Predictions of a model fitted to DFT for real and hypothetical materials (not simulated directly).

## Zn (0001)/Ta2O5 (111) (B-type pentoxide type) interface
ML-r²SCAN+rVV10 with HSE06 band edges results
electron barrier: 0.82 eV

## Pd (111)/Y2Si2O7 (111) (thortveitite type) interface
ML-r²SCAN+rVV10 with HSE06 band edges results
electron barrier: 3.16 eV

## Sb (0001)/Sr-terminated SrHfO3 (010) (orthorhombic perovskite type) interface
ML-r²SCAN+rVV10 with HSE06 band edges results
electron barrier: 3.81 eV

## Ag(111) on PbWO4(101) (scheelite structure)
ML-r²SCAN+rVV10 with HSE06 band edges results
electron barrier: 1.95 eV

## NiAl (110)/BAs (110) (zinc blende type) interface
ML-r²SCAN+rVV10 with HSE06 band edges results
electron barrier: 1.47 eV

## Cd(0001) on HfO2(111) (baddeleyite structure)
ML-r²SCAN+rVV10 with HSE06 band edges results
electron barrier: 1.39 eV

## Rh (111)/LaAlO3 (10−14) (rhombohedral perovskite type) interface
ML-r²SCAN+rVV10 with HSE06 band edges results
electron barrier: 2.04 eV

## Bi (0001)/SrO (110) (rock salt type) interface
ML-r²SCAN+rVV10 with HSE06 band edges results
electron barrier: 1.74 eV

## Ga(010) on MgAl2O4(001) (spinel structure)
ML-r²SCAN+rVV10 with HSE06 band edges results
electron barrier: 3.75 eV

## Sc (0001)/LiNbO3 (11−20) (lithium niobate type) interface
ML-r²SCAN+rVV10 with HSE06 band edges results
electron barrier: 0.62 eV

## CuAu (101)/YAlO3 (100) (orthorhombic perovskite type) interface
ML-r²SCAN+rVV10 with HSE06 band edges results
electron barrier: 3.61 eV

## Ir (001)/V2O5 (001) (shcherbinaite type) interface
ML-r²SCAN+rVV10 with HSE06 band edges results
electron barrier: 0.46 eV